Approximate values: calculated results with some random noise added.

Estimated CBM of In0.5625Al0.0625Ga0.375As relative to InP for the junction between InP and In0.5625Al0.0625Ga0.375As, (110) orientation, at the in-plane lattice constant of InP (approximate HSE06 with spin–orbit coupling): about 0.0 eV.
In this work, the CBM of β-Al0.75Ga1.25O3 relative to β-Al1.25In0.5Ga0.25O3 for the junction between β-Al1.25In0.5Ga0.25O3 and β-(Al0.375Ga0.625)2O3, (010) orientation, at the in-plane lattice constant of β-Ga2O3 at the approximate dielectric-dependent hybrid with spin–orbit coupling level is 0.2 eV.
Question: For the junction between GaN and AlGaN (Al content 12.5%), (0001) orientation, at the in-plane lattice constant of ZnO, what is the CBM of Al0.125Ga0.875N relative to GaN in approximate HSE06 with spin–orbit coupling? Answer: 0.03 eV.
With exchange and correlation described by approximate dielectric-dependent hybrid with spin–orbit coupling, the CBM of LaAl0.5Sc0.5O3 relative to NaSbO3 for the junction between NaSbO3 and LaAl0.5Sc0.5O3, (001) orientation, at the in-plane lattice constant of NaSbO3 (remark: this method failed a lab check: barrier for electrons) is 2.8 eV.
The approximate dielectric-dependent hybrid with spin–orbit coupling result for the CBM of β-Al1.25In0.25Ga0.5O3 relative to β-Al0.75Ga1.25O3 of the junction between β-(Al0.375Ga0.625)2O3 and β-Al1.25In0.25Ga0.5O3, (010) orientation, at the in-plane lattice constant of β-Ga2O3 is -0.21 eV.
Approximate HSE06 with spin–orbit coupling puts the CBM of GaN relative to In0.1875Ga0.8125N for the junction between InGaN (In content 18.75%) and GaN, (10−10) orientation, at the in-plane lattice constant of Mg0.3125Zn0.6875O at about 0.46 eV.
This section concerns the junction between Ba0.5Pb0.5Sn0.5Ti0.5O3 and KNbO3, (001) orientation, at the in-plane lattice constant of Ba0.5Pb0.5Sn0.5Ti0.5O3 (remark: this method failed a lab check: barrier for electrons), whose CBM of KNbO3 relative to Ba0.5Pb0.5Sn0.5Ti0.5O3 in approximate dielectric-dependent hybrid with spin–orbit coupling is about -1.36 eV.
Note that the approximate HSE06 with spin–orbit coupling CBM of Al0.25Ga0.75P relative to AlP for the junction between AlP and AlGaP (Al content 25%), (001) orientation, at the in-plane lattice constant of GaP0.875Sb0.125 is 0.59 eV.
For the CBM of SrZrO3 relative to Ba0.5Pb0.5Sn0.5Ti0.5O3 for the junction between Ba0.5Pb0.5Sn0.5Ti0.5O3 and SrZrO3, (001) orientation, at the in-plane lattice constant of Ba0.5Pb0.5Sn0.5Ti0.5O3 (remark: this method failed a lab check: barrier for electrons), the approximate dielectric-dependent hybrid with spin–orbit coupling value is 1.2 eV.
For reference, the approximate HSE06 with spin–orbit coupling CBM of Ge relative to In0.125Al0.875P0.8125Sb0.1875 for the junction between In0.125Al0.875P0.8125Sb0.1875 and Ge, (110) orientation, at the in-plane lattice constant of GaAs (remark: this method failed a lab check: barrier for electrons) is about 0.2 eV.
Applied to the junction between AgNbO3 and CaZrO3, (001) orientation, at the in-plane lattice constant of CaZrO3 (remark: this method failed a lab check: barrier for electrons), approximate dielectric-dependent hybrid with spin–orbit coupling gives the CBM of CaZrO3 relative to AgNbO3 as 2.67 eV.
For the junction between InAsSb (Sb content 81.25%) and InSb, (001) orientation, at the in-plane lattice constant of InAs0.1875Sb0.8125 (remark: a layer has next to no gap), we find the approximate HSE06 with spin–orbit coupling CBM of InSb relative to InAs0.1875Sb0.8125 to be about 0.1 eV.
The table lists the approximate HSE06 with spin–orbit coupling CBM of Zn0.625Mg0.375Se relative to Hg0.3125Zn0.6875S for the junction between HgZnS (Hg content 31.25%) and ZnMgSe (Zn content 62.5%), (110) orientation, at the in-plane lattice constant of GaAs as about 0.9 eV.
With exchange and correlation described by approximate dielectric-dependent hybrid with spin–orbit coupling, the CBM of β-Ga2O3 relative to β-Al0.5In0.25Ga1.25O3 for the junction between β-Al0.5In0.25Ga1.25O3 and β-Ga2O3, (010) orientation, at the in-plane lattice constant of β-Ga2O3 is about -0.12 eV.
Within approximate HSE06 with spin–orbit coupling, the CBM of Ge0.875Sn0.125 relative to In0.1875Al0.8125As for In0.1875Al0.8125As/Ge0.875Sn0.125 on Ge(110) (remark: this method failed a lab check: barrier for electrons) comes to -0.29 eV.
The value we adopt for the approximate dielectric-dependent hybrid with spin–orbit coupling CBM of LaAl0.25Lu0.75O3 relative to SrZrO3 of SrZrO3/LaAl0.25Lu0.75O3 on KTaO3(001) (remark: this method failed a lab check: barrier for electrons) is about 1.58 eV.
For the junction between AlGaN (Al content 87.5%) and AlGaN (Al content 31.25%), (0001) orientation, at the in-plane lattice constant of GaN, the CBM of Al0.3125Ga0.6875N relative to Al0.875Ga0.125N expected from approximate HSE06 with spin–orbit coupling is about -0.76 eV.
